Output of a DFT surrogate (not simulated directly)

With ML-DFT-r2SCAN, we obtain for Ca₄SiS₂ (Cmcm) a predicted bandgap energy of 0.04 eV. Calculations on a (10-12)-oriented Co₂GaGe surface (P6/mmm) with ML-DFT-r2SCAN yield a workfunction of 4.56 eV. With ML-DFT-r2SCAN, we obtain for HgIr₂S₄ (Fd-3m) an electron effective mass m* of 0.35 m_e. Calculations on monocalcium dialuminate (Pmn2₁) with ML-DFT-r2SCAN yield an εs of 8.8. With ML-r2SCAN+rVV10, we obtain for a (131)-oriented KRb₃Al₄Se₆ surface (C2/m) an IP of 3.91 eV. With ML-DFT-r2SCAN, we obtain for Ti8Mn12Al3Zn4 (Pmma) a shear modulus μ of 67 GPa. With ML-DFT-r2SCAN, we obtain for Ag₇La₆ (Cm) a Drude plasma frequency of 2.02 eV. Calculations on a missing Se atom (V_Se) in K₂Ga₂SeS₃ (C2) with ML-DFT-HSE06 (remark: further charges may be stable) yield a (0/-1) acceptor level above the valence band of 2.93 eV. With ML-r2SCAN+rVV10, we obtain for a (0001)-oriented dibismuth tritelluride surface (P-3c1) a surface energy γ of 0.14 J/m². Calculations on Ti8MnCu3 (P4/mmm) with ML-r2SCAN, quasi-harmonic to first order yield a mean linear thermal expansion coefficient at 300 K from r2SCAN of 9.6 ppm/K. With ML-r2SCAN+U, we obtain for CuY₂O₄ (I4₁/amd) (300 K) an isotope-pure lattice thermal conductivity (LTC) of 4.7 W/(m·K). With ML-r2SCAN+rVV10, we obtain for a (103)-oriented Rb₄U₃S₁₀ surface (I4/mmm) a workfunction of 4.66 eV.